README: all listed values are machine-learned estimates of what the stated method would give and should not be cited as calculations or measurements. Some random noise has been added.

Note on an interstitial Ta atom in the first coordination shell of an interstitial Co atom in WSe2 (P63/mmc) (remark: all defects neutral): defect-pair binding energy with ML-estimated HSE06 is about 1.3 eV.
For the 1NN complex of a single Cl atom replacing C with one Pt atom in an interstitial position in 3C-SiC (remark: all defects neutral), the pairwise binding energy at the ML-estimated HSE06 level of theory is about 2.0 eV.
The ML-estimated HSE06 functional places the neutral binding energy (referenced to the two isolated neutral defects, positive if pairing is favoured) for a defect pair in SnO2 (P42/mnm) with the Sr_Sn substitutional defect next to the Ti interstitial at 5.7 eV.
The ML-estimated HSE06 data give the pairwise binding energy for substitutional As on the O site immediately neighbouring the Mn-on-La substitution in hexagonal La2O3 (remark: all defects neutral) as 1.2 eV.
Turning to the O_i defect directly beside interstitial B in tetragonal SrTiO3, the ML-estimated HSE06 binding energy (separated minus paired, all defects neutral) amounts to 4.3 eV.
With the ML-estimated HSE06 functional, the pairwise binding energy for an interstitial Li atom and a single Si atom replacing O side by side in bixbyite Y2O3 (remark: all defects neutral) works out to about 3.37 eV.
Here the binding energy (separated minus paired, all defects neutral) for Sr occupying one Ga site and a single Ta interstitial in adjacent positions in the GaAs lattice is given by ML-estimated HSE06 as 2.1 eV.
With the ML-estimated HSE06 functional, the defect-defect binding energy for the first-neighbour pair formed by an adsorbed C atom and an extra Fe atom on the monolayer in monolayer MoSe2 (remark: all defects neutral) works out to 1.19 eV.
This section concerns a single W interstitial as a nearest neighbour of Li at an interstitial site in ZrSiO4, whose binding energy (separated minus paired, all defects neutral) in ML-estimated HSE06 is 0.15 eV.
ML-estimated HSE06 neutral binding energy (referenced to the two isolated neutral defects, positive if pairing is favoured) for N at a site normally held by C next to one Re atom in place of a host Si atom in 3C-SiC: 2.19 eV.
The pair dissociation energy (energy needed to split the neutral pair into isolated neutral defects) for Br at a site normally held by O immediately neighbouring an extra Cr atom between lattice sites in InGaZnO4 (P2/m), according to ML-estimated HSE06, is -0.85 eV.
Turning to one F atom in an interstitial position with the N_i defect as its nearest neighbour in bulk 2H-MoS2, the ML-estimated HSE06 neutral complex binding energy amounts to 1.8 eV.
System: a single B atom replacing Ti and one Br atom in place of a host O atom side by side in rutile TiO2; functional: ML-estimated HSE06; pair dissociation energy (energy needed to split the neutral pair into isolated neutral defects): 3.9 eV.
For the Zn interstitial directly beside Cr at an interstitial site in rutile TiO2, ML-estimated HSE06 gives the neutral binding energy (referenced to the two isolated neutral defects, positive if pairing is favoured) as 0.30 eV.
The ML-estimated HSE06 result for the association energy (energy released on pairing, with all species neutral) of substitutional Cd on the Si site and Cd occupying one Si site on neighbouring sites in β-Si3N4 is 0.0 eV.
Density functional theory with ML-estimated HSE06 puts the neutral-pair binding energy (positive when the pair is more stable than its separate neutral parts) for the Na interstitial directly beside a substitutional In atom in C at 4.1 eV.
Going by ML-estimated HSE06, the complex binding energy (sum of the two neutral formation energies minus that of the neutral pair) for a defect pair in monolayer MoS2 with a vacancy on the Mo sublattice next to the Ga-on-Mo substitution should be 0.7 eV.
If you need the pair binding energy for a pair of adjacent defects in fluorite CeO2 comprising an interstitial Hf atom and the Mo interstitial (remark: all defects neutral), ML-estimated HSE06 gives 0.5 eV.
